Estimated by a model fitted to DFT

monoclinic HfO2, substitutional Re impurity at the Hf site complexed with a substitutional C impurity at the O site; ML-HSE06; pair binding energy (> 0 is attractive) for C(O)[6+] + Re(Hf)[2+] -> (C(O)–Re(Hf))[8+] -2.4 eV